Every entry in this file is a machine-learned estimate of what the listed functional would return, not a calculated or measured result. Some random noise has been added.

Based on ML-predicted DFT (r2SCAN), the relaxed separation energy per unit area for SrF2(111) coated with Au(111), with boron at a dose of 1.1e15 cm^-2 at the boundary (remark: not checked against measurements) is estimated at 0.2 J/m2.
This section concerns CoAl(110) on V-terminated VB2(0001) with 4.7 hydrogen atoms per square nanometre between them (remark: this method has passed no lab check, and failed one on pairs that react), whose interfacial work of separation in ML-predicted r2SCAN+rVV10 is 3.98 J/m2.
Our ML-predicted r2SCAN+rVV10 estimate of the work of separation (relaxed separated slabs minus the joined interface, per unit area, with the impurity on its preferred side) for NiAl(110)/Sc2O3(110) with carbon at an areal density of 10.3 nm^-2 between film and substrate (remark: this method failed a lab check: a work of adhesion's change between two substrates) is 1.9 J/m2.
Entry for the Mo(110)/W2C(111) interface with hydrogen at a coverage of 0.43 ML (remark: not checked against measurements): ML-predicted DFT (r2SCAN) work of separation (relaxed, with the impurity staying on whichever surface gives the lower energy) = 3.1 J/m2.
Evaluating the total binding energy for the dopant-decorated vacancy AlZn2V in diamond-cubic germanium (remark: all defects neutral) with ML-predicted hybrid DFT (HSE06) gives 2.8 eV.
If ML-predicted r2SCAN+rVV10 is used for Bi(0001) deposited over chlorine at an areal density of 4.4 nm^-2 on Ti2N(101) (remark: this method has passed no lab check, and failed one on pairs that react), the resulting relaxed separation work is 0.46 J/m2.
We consider the vacancy-centred BeZn2V cluster in Ge, for which the ML-predicted hybrid DFT (HSE06) cluster binding energy (isolated neutral vacancy and dopants minus the neutral cluster) is about 2.6 eV.
Evaluating the best-site segregation energy for interstitial lithium at the interface of Ir (fcc) on Si(100) (remark: an idealized interface) with ML-predicted DFT (r2SCAN) gives about -0.91 eV.
ML-predicted hybrid DFT (HSE06) | the Au$_{i}$-Cl$_{i}$ complex in rutile stannic oxide | pairing energy (positive means attraction) for neutral pair from neutral constituents | 0.8 eV
ML-predicted DFT (r2SCAN) predicts the segregation energy (final minus initial energy as the dopant leaves the semiconductor interior for the best interface site) for a single nitrogen interstitial sitting between the LaSn3 film and the Si(100) surface (remark: an idealized interface) to be -2.70 eV.
The value we adopt for the ML-predicted r2SCAN+rVV10 impurity-modified work of separation of Hf(0001) bonded to Pd2Si(11-21) with 0.42 ML of fluorine in between (remark: this method has passed no lab check, and failed one on pairs that react) is 2.04 J/m2.
